Approximate values: calculated results with some random noise added.

With the approximate HSE06 functional, the metastable acceptor level (0/1-) below Ec for Ge on Si's site next to P on Si's site in alpha-quartz SiO2 (P3221) (remark: the host may rearrange around Ge_Si–P_Si(-1)) works out to about 1.5 eV.
The approximate PBE0 prediction for the transition level (2+/0) above Ev of hydrogen at an interstitial site complexed with a silicon atom occupying a scandium lattice site in cubic scandia is 4.88 eV.
The predicted conduction band lineup (Bi2Te3 measured from KMgF3) for a bismuth telluride (0001)/potassium magnesium fluoride (110) junction, using approximate r²SCAN+rVV10 with HSE06 band edges, is about -4.7 eV.
When F on O's site next to Si on Ge's site in rutile GeO2 (P42/mnm) is treated with approximate r2SCAN, the energy of the lowest-lying structure found with net charge +1 and pair distance 3.45 Å, referenced to the closest pair is 0.25 eV.
In the approximate HSE06 description of magnesium hopping between interstitial positions in fluorite-type calcium fluoride (doubly positive), the energy barrier for three-dimensional migration is 2.2 eV.
The upper-bound migration barrier for 3D percolation obtained with approximate r2SCAN for Ti migration by the interstitial mechanism in YOF (R-3m, rhombohedral, charge +4) (remark: r2SCAN's barrier changed by +0.55 eV from the smaller supercell to the larger, so it may not be converged in the cell's size; In r2SCAN a form with the displaced host atom further from the guest, or the host further rearranged, lies up to 0.8 eV below the lowest compact form; In r2SCAN the search met a form with two or more host atoms on other elements' sites, 3.5 eV under the path's top; The r2SCAN search in 96 sites also met a path whose top is at only about 2.0 eV) is 4.9 eV.
